Zr0.55Ti0.16Ta0.15Hf0.14O2.075 glass was studied in ML-r²SCAN with HSE06's shift (remark: a learned potential made the glass; this method failed a lab check), where its estimated optical band gap (Tauc) equals 4.5 eV.
Ti0.93Na0.07OxNy glass (N/(N+O) = 0.45) was studied in ML-r²SCAN with HSE06's shift (remark: a learned potential made the glass; this method failed a lab check), where its estimated optical band gap (Tauc) equals 2.9 eV.
amorphous Si44K38C18 oxide was studied in ML-r²SCAN with HSE06's shift (remark: a learned potential made the glass; this method failed a lab check), where its estimated optical band gap (Tauc) equals 6.1 eV.
Within ML-r²SCAN with HSE06's shift, Ge10S51Se39 glass (remark: a learned potential made the glass; this method failed a lab check) is found to have an estimated optical band gap (Tauc) of 2.0 eV.
Within ML-r²SCAN with HSE06's shift, Si0.46B0.41Y0.13O1.73 glass (remark: a learned potential made the glass; this method failed a lab check) is found to have an estimated optical band gap (Tauc) of 6.9 eV.
amorphous Hf85Ga15 oxynitride with 80% N was studied in ML-r²SCAN with HSE06's shift (remark: a learned potential made the glass; this method failed a lab check), where its estimated optical band gap (Tauc) equals 2.9 eV.
Within ML-r²SCAN with HSE06's shift, Si0.49Ca0.42B0.09OxNy glass (N/(N+O) = 0.6) (remark: a learned potential made the glass; this method failed a lab check) is found to have an estimated optical band gap (Tauc) of 4.5 eV.
Within ML-r²SCAN with HSE06's shift, amorphous Hf72Te28 oxide (remark: a learned potential made the glass; this method failed a lab check) is found to have an estimated optical band gap (Tauc) of 4.1 eV.